ML estimates.

formula & space group & system & method & remark & ionization energy [eV] \\
\hline
Mg2BeO3 & Cmc2_1, #36 & (110) facet, from the bulk band edges & ML-r2SCAN meta-GGA & - & 6.12 \\
Li5BiS4 & Immm, #71 & (112) facet, from the bulk band edges & ML-HSE06 hybrid DFT & - & 5.32 \\
C6H7BrN2O3Pb & P2_1/c, #14 & (011) facet, from the bulk band edges & ML-HSE06 hybrid DFT & - & 6.47 \\
LiTaF6 & R-3 & (01-12) surface, from the bulk band edges & ML-HSE06 hybrid DFT & - & 11.94 \\
K2NaTlCl6 & P2_1/c, #14 & (041) facet, from the bulk band edges & ML-r2SCAN+rVV10 & - & 7.61 \\
LiAlSi2As4 & Pmn2_1, #31 & (110) facet, from the bulk band edges & ML-HSE06 hybrid DFT & - & 5.06 \\
Al5BiP4 & P2_1, #4 & (001) facet, from the bulk band edges & ML-r2SCAN meta-GGA & - & 5.47 \\
rhombohedral gallium fluoride & - & (0001) facet, from the bulk band edges & ML-HSE06 hybrid DFT & - & 12.06 \\
Sc2VO4(PO4) & I-4m2, #119 & (100) facet, from the bulk band edges & ML-HSE06 hybrid DFT & - & 8.96 \\
C12H18FeO6Sn & P-1 & (001) surface, from the bulk band edges & ML-r2SCAN+rVV10 & - & 4.23 \\
Sr2Sn3O8 & C2/m, #12 & (31-1) facet, from the bulk band edges & ML-r2SCAN meta-GGA & - & 6.71 \\
LaCuS2 & P2_12_12_1, #19 & (011) facet, from the bulk band edges & ML-HSE06 hybrid DFT & - & 5.49 \\
Bi2Ge2O7 & C2/m, #12 & (100) facet, from the bulk band edges & ML-HSE06 hybrid DFT & - & 6.16 \\
ordered Ba1.2Sr0.8AcUO6 & P2_1, #4 & (100) facet, from the bulk band edges & ML-HSE06 hybrid DFT & - & 3.34 \\
cesium bismuth bromide perovskite & - & (10-10) facet, from the bulk band edges & ML-HSE06 hybrid DFT & - & 6.38 \\
Li2MgSiTe4 & P2, #3 & (011) facet, from the bulk band edges & ML-HSE06 hybrid DFT & - & 5.90 \\
Rb3Zn2F7 & I4/mmm, #139 & (001) facet, from the bulk band edges & ML-HSE06 hybrid DFT & - & 6.54 \\
Li2AlCrO4 & P2/m, #10 & (001) facet, from the bulk band edges & ML-r2SCAN meta-GGA & - & 3.12 \\
Sr3Al2P4 & C2/c, #15 & (101) facet, from the bulk band edges & ML-HSE06 hybrid DFT & - & 4.01 \\
indium(I) bromide & P4_2/ncm, #138 & (100) facet, from the bulk band edges & ML-r2SCAN+rVV10 & - & 4.71 \\
X1-neodymium monosilicate & - & (10-1) facet, from the bulk band edges & ML-r2SCAN meta-GGA & 4f levels left out & 6.52 \\
Sr3Sc2P4 & C2/c, #15 & (001) facet, from the bulk band edges & ML-r2SCAN meta-GGA & - & 3.36 \\
Ca4HgSe5 & I-4, #82 & (110) facet, from the bulk band edges & ML-HSE06 hybrid DFT & - & 6.16 \\
SrEr2Se4 & Pnma, #62 & (001) facet, from the bulk band edges & ML-r2SCAN meta-GGA & 4f levels left out & 5.65 \\